Machine-learning estimates, not calculations

At the surrogate HSE06 level, the Zr_Ga-Na_i complex in zinc-blende GaP in F-43m shows a binding energy (positive if they attract) (between neutral defects) of 0.75 eV. At the ML-predicted HSE06 level, Re on Sc's site next to Y on Sc's site in bixbyite Sc2O3 shows an energy released by the reaction Re_Sc(0) + Y_Sc(0) → Re_Sc–Y_Sc(0) of 0.22 eV. At the ML-HSE06 level, a nearest-neighbor pair of an extra, interstitial nickel atom and titanium substituting for aluminum in wurtzite AlN in P63mc shows a binding energy at E_F = the conduction band's bottom of 0.67 eV. According to ML-predicted HSE06, Re on Mo's site next to Ti on Mo's site in molybdenite (MoS2) in P63/mmc has a binding energy (positive if they attract) (between neutral defects) of 1.28 eV. According to ML-HSE06, substitutional Fe on the Al site immediately neighbouring one Zr atom in place of a host Al atom in sapphire (Al2O3) (remark: shallow levels aren't counted) has a transition level below conduction band (-1/-2) of 0.87 eV. According to ML-predicted HSE06, the 1NN complex of Re on the Ga sublattice with the F_Sb substitutional defect in zinc-blende GaSb (remark: shallow levels aren't counted) has an energy of the +2/0 transition above the valence band top of 0.17 eV. According to ML-estimated HSE06, a complex of Nb at a Hf site and Ta replacing a Hf atom in monoclinic HfO2 (remark: shallow levels aren't counted) has a location of ε(+2/+1) above the valence band edge of 3.55 eV. At the ML-predicted HSE06 level, the nearest-neighbour configuration of S substituting for O and the La-on-Ga substitution in β-Ga2O3 shows a binding energy, neutral complex from neutral partners of -0.24 eV.